Within ML-r²SCAN, Cd3Pd2Ru3 in P-6m2 is found to have a resistivity at 300 K of 20.2 μΩ cm.
Within ML-r²SCAN, Cu and Au on each other's sites in PdCuAu4 in C2/m (charge: 0) is found to have an energy to exchange two nearby atoms of 0.09 eV.
Within ML-r²SCAN, SrZrNSF in Amm2 is found to have a mean electron effective mass of 0.65 electron masses.
Within ML-r²SCAN with HSE06 band edges, a substitutional Eu impurity at the Zn site in ZnBeTe2 in I-42d (in the growth environment that most promotes this defect) (remark: further charges may be stable) is found to have a formation energy with Fermi level in mid gap of 2.18 eV.
Within ML-r²SCAN, the (010) facet of MgAl3GeN5 in Pc is found to have a surface energy of 2.11 J/m².
Within ML-r²SCAN, the (011) facet of Ba6Mg7F26 in Immm is found to have a surface energy of 0.67 J/m².
LuAlRh2O6 in R3 was studied in ML-r²SCAN+U, where its bulk modulus equals 220 GPa.
Within ML-r²SCAN, ZrScSiSn2W2 in C2/m is found to have a plasma frequency of 2.79 eV.
Within ML-r²SCAN with hybrid band edges, amorphous P0.8Nb0.2O2.3 on GaN (remark: a learned potential made the glass; this method failed a lab check) is found to have an electron barrier of 2.76 eV.
Within ML-r²SCAN+rVV10, Cs2MgMnTe3 in P1 (at 300 K) is found to have an isotopically pure lattice thermal conductivity of 0.58 W/(m K).
P63mc CdBr2(0001) [4H polytype] on I-42d AgInS2(110) was studied in ML-r²SCAN+rVV10 with HSE06 band edges, where its valence offset (film less substrate) equals -1.63 eV.
Within ML-r²SCAN+rVV10, P4/nmm NdSF(001) on I4/mmm Ba2ZrO4(001) (remark: this method failed a lab check) is found to have a work of separation of 0.46 J/m².
Within ML-PBEsol, Li2Zr3Ti4N8 in Pmma is found to have a shear modulus of 161 GPa.
A substitutional Fe impurity at the Zr site in BaZrN2 in P4/nmm was studied in ML-HSE06 (remark: further charges may be stable), where its transition level above valence band (0/-1) equals 0.84 eV.
Within ML-r²SCAN, Y5Ge3 on top of Si (111), with interfacial F is found to have an interface energy of -1.50 J/m².
AgZnGaSe3 in Cm was studied in ML-HSEsol, where its static dielectric constant equals 9.5.